Estimates, from a fitted model

# ML-estimated Debye temperature θ_D [K]; ML-estimated average atomic volume [Å³ per atom]; ML-estimated thermal conductivity [W/mK]; ML-estimated modulus of compression [GPa]
Sc0.5V0.5, 328 18.83 24.4 86
Ho1 Mo2 Sn1, 282 19.50 12.7 134
Al1 Nb1 Ti1 V1, 366 16.15 17.0 136
Co2 Mg1 Se2, 285 16.83 2.96 69
C1 Lu3 Sn1, 307 21.1 18.9 100
SrPCoO, 385 16.43 10.1 94
Lu₀.₄₄Pr₀.₅₆VO₄, 389 13.91 5.7 122
YbYPd7, 266 16.53 28.4 148
Al2 Ge1 W5, 360 15.00 13.4 255
Ag1 Cs1 La2 Se4 [Cmcm], 187 30.8 0.86 37.2
Fe1 Pd2 Se2, 220 16.68 2.52 104
Al2 Au1 Ca3 Pd12 Tl3, 241 17.61 31.7 116
Ag1 As7 Fe6 Mn1 Sr3, 263 19.45 2.17 63
LaNi₂P₁.₇₂Ge₀.₂₈, 409 15.69 11.8 123
Pr₀.₆Nd₀.₄Al₂, 364 21.6 15.3 76
KSbRu, 188 27.7 4.70 29.9